Machine-learning estimates for materials that may not exist (not first-principles results):

Compound & Space group & Theory & Formation energy [eV per atom] \\
\hline
chromium sulfide chloride (CrSCl) & P3m1, no. 156 & ML-r2SCAN+rVV10 & -1.29 \\